Throughout this document, values are a machine-learned model's estimates of what the named functional would produce, not calculations or measurements. Some random noise has been added.

If you need the binding energy (drop in energy from two distant neutral defects to one neutral pair) for a complex of the Cr interstitial and Cr occupying one In site at nearest-neighbour separation in InGaAs2, surrogate HSE06 gives about 1.3 eV.
The surrogate HSE06 number for the pair stabilization energy (energy saved by combining two neutral defects into a neutral complex) of a vacant Cu site with one Ba atom in place of a host Cu atom as its nearest neighbour in cuprite Cu2O is 2.9 eV.
Using surrogate HSE06, we find that the binding energy (cost of moving the two defects far apart, all species neutral) for the first-neighbour pair formed by substitutional Se on the O site and a single Ti interstitial in θ-Al2O3 is -0.2 eV.
Evaluating the pair binding strength (energy by which the neutral pair lies below its separate neutral constituents) for a pair of adjacent defects in monolayer MoS2 comprising Hf substituting for Mo and a single Bi atom replacing S with surrogate HSE06 gives 0.8 eV.
Here the binding energy for La at a site normally held by Cu and an interstitial Zr atom in adjacent positions in the cuprite Cu2O lattice (remark: all defects neutral) is given by surrogate HSE06 as 1.7 eV.
This section concerns a complex of substitutional Pd on the Zn site and one As atom in place of a host Zn atom at nearest-neighbour separation in wurtzite ZnO, whose pair stabilization energy (energy saved by combining two neutral defects into a neutral complex) in surrogate HSE06 is about 2.0 eV.
For an extra Pt atom between lattice sites in the first coordination shell of a single vanadium interstitial in monoclinic ZrO2, surrogate HSE06 gives the neutral-state binding energy as -0.1 eV.
For the Li interstitial and the Te-on-As substitution on neighbouring sites in In0.5Ga0.5As, with In and Ga in alternate (001) planes (the real alloy is mostly random), the surrogate HSE06 neutral-pair binding energy is 0.0 eV.
Property: neutral-pair binding energy (positive when the pair is more stable than its separate neutral parts); system: a single B adatom paired with the Cd-on-Te substitution at nearest-neighbour distance in monolayer MoTe2; surrogate HSE06 value: 1.5 eV.
According to surrogate HSE06, the pair stabilization energy (energy saved by combining two neutral defects into a neutral complex) for AlAs with Ca on the Al sublattice sitting right next to O substituting for As equals 3.1 eV.
For bulk hexagonal BN with the Pd interstitial sitting right next to the F interstitial, the pairing energy (isolated neutral defects minus neutral pair, positive if bound) at the surrogate HSE06 level of theory is 3.76 eV.
